Ca2SiO4 (P21/c), phosphorus-on-silicon substitution, growth conditions most conducive to defect formation
functional: ML-r2SCAN with HSE06 band edges
remark: further charges may be stable
formation energy (charge 0, Fermi level at VBM): 1.96 eV

TiCa2S4 (Pnma), interstitial sulfur, growth conditions most conducive to defect formation
functional: ML-r2SCAN+rVV10 with HSE06 band edges
remark: further charges may be stable
formation energy (charge 0, Fermi level at VBM): 0.88 eV

BaZn2(AsO4)2 (P21/c), interstitial H, in the growth that favours it most
functional: ML-r2SCAN with HSE06 band edges
remark: further charges may be stable
formation energy (charge 0, Fermi level at VBM): 2.15 eV

VCuRb2O4 (C2/m), copper-on-vanadium antisite, growth conditions most conducive to defect formation
functional: ML-r2SCAN with HSE06 band edges
remark: further charges may be stable
formation energy (charge 0, Fermi level at VBM): 2.08 eV

Al3InP4 (P-43m), phosphorus-on-aluminum antisite, growth conditions most conducive to defect formation
functional: ML-r2SCAN with HSE06 band edges
remark: further charges may be stable
formation energy (charge 0, Fermi level at VBM): 2.08 eV

GeSeS (P21/c), tellurium-on-germanium substitution, growth conditions most conducive to defect formation
functional: ML-r2SCAN+rVV10 with HSE06 band edges
remark: further charges may be stable
formation energy (charge 0, Fermi level at VBM): 1.35 eV

ScAsSe3 (R3m), hydrogen in an interstitial position, growth conditions most conducive to defect formation
functional: ML-r2SCAN+rVV10 with HSE06 band edges
remark: further charges may be stable
formation energy (charge 0, Fermi level at VBM): 1.83 eV

Rb2Tm3Sc2Ta3O16 (Amm2), V on Ta's site, in the growth that favours it most
functional: ML-r2SCAN with HSE06 band edges
remark: further charges may be stable
formation energy (charge 0, Fermi level at VBM): 0.86 eV